Read every value below as a machine-learned estimate of what the stated method would give, not as a calculation or measurement. Some random noise has been added.

Estimated solute segregation energy (energy with the dopant at its preferred interface site less that with it in the semiconductor) for an extra Zn atom between lattice sites in the interfacial region of La/SiGe(110) (remark: an idealized interface) (ML-r2SCAN): about -1.73 eV.
The value we adopt for the ML-HSE06 association energy for neutral defects (positive if bound) of the Au-Te pair (Au<sub>i</sub>–Te<sub>O</sub>) in quartz-type germania is -0.03 eV.
System: an interface holding 0.19 ML of B between NiAl(110) and BeAl2O4(100) (remark: this method failed a lab check: a work of adhesion's change between two substrates); functional: ML-r²SCAN+rVV10; work of adhesion (energy per area to part the interface into relaxed surfaces, leaving the impurity where the energy is lower): about 1.75 J m-2.
What does ML-HSE06 give for the E_bind (energy cost of separating the pair) for neutral pair from neutral constituents of the C-Bi pair (C(O)–Bi(Y)) in cubic yttrium oxide? 4.2 eV.
At the ML-r2SCAN level, the interfacial work of separation (both surfaces relaxed, impurity retained by the one that binds it more strongly) for the interface between AgMg(110) and Si-terminated Ti3SiC2(0001) containing N at 7.8 atoms per nm² (remark: not checked against measurements) is 1.02 J m-2.
Property: minimum segregation energy (interface minus semiconductor interior, at the most favourable site); system: one Hf atom in an interstitial position at the interface of Si(110) with an overlayer of Cd (remark: an idealized interface); ML-r2SCAN value: about -1.6 eV.
Checked the ML-r2SCAN relaxed work of adhesion for a film of Cu(111) on Zr-terminated ZrB2(0001) with an amount of F equivalent to 0.42 ML at the interface (remark: not checked against measurements) and got 0.30 J m-2.
Result for an overlayer of Cr(110) on LiTaO3(10-10) with 9.9 B atoms per square nanometre at the buried interface (remark: this method failed a lab check: a work of adhesion's change between two substrates), ML-r²SCAN+rVV10 level, work of separation (relaxed, with the impurity staying on whichever surface gives the lower energy): about 1.9 J m-2.
The relaxed film-substrate work of separation obtained with ML-r2SCAN for the Bi(0001)/PtSi(111) boundary decorated with 5.3e14 Cl atoms per square centimetre (remark: not checked against measurements) is 0.2 J m-2.
System: the Al(001)/Mo2C(110) interface with 4.2 Cl atoms per square nanometre (remark: this method has passed no lab check, and failed one on pairs that react); functional: ML-r²SCAN+rVV10; relaxed work of separation (impurity left on the energetically preferred surface): about 1.48 J m-2.
Our ML-HSE06 estimate of the binding energy (positive if they attract) (between neutral defects) for Hf on Si's site next to interstitial Ag in diamond cubic Si (Fd-3m) is 2.44 eV.
In this work, the complex binding energy for neutral defects (energy released on pairing) for a pair made of silver at a substitutional site and hydrogen at a substitutional site in diamond-cubic Ge at the ML-HSE06 level is about 1.47 eV.
ML-r2SCAN segregation energy (energy change on moving the dopant from inside the semiconductor to its most stable interface site) for a substitutional Mg atom in the interfacial region of CuSe2 (relaxed from COD 4105298)/Si(001) (remark: an idealized interface): -2.8 eV.
For reference, the ML-HSE06 binding energy (positive if they attract) (between neutral defects) for a C atom occupying an Al lattice site paired with a P atom occupying an Al lattice site in 2H-aluminum nitride is 1.9 eV.
Going by ML-r²SCAN+rVV10, the relaxed work of adhesion for the Ag(111)/B-terminated TiB2(0001) boundary decorated with B at 3/4 monolayer coverage (remark: this method has passed no lab check, and failed one on pairs that react) should be 2.2 J m-2.
If ML-HSE06 is used for the (Na_Ca + Ru_i) complex in fluorite calcium fluoride, the resulting pairing energy (neutral pair from neutral constituents, energy released on pairing) is 7.23 eV.
